Predictions of a model fitted to DFT (not first-principles results)

We ran ML-r2SCAN on Ba2 K2 Mo2 O9 S1 Zn1 (space group P-1, No. 2) and found that its electronic part of the relative permittivity at the r²SCAN level is 3.22.
When monolayer antimonene on Ni(111) is calculated with ML-r2SCAN+rVV10, the rigid work of separation is 1.63 J/m².
We ran ML-r2SCAN on Co7 Fe14 Si3 (space group Cmmm, No. 65) and found that its plasma energy is 4.56 eV.
We ran ML-r2SCAN+rVV10 on the (101) surface of TlSbS3 (space group Pnma) (from the bulk band edges) and found that its ionisation energy is 5.30 eV.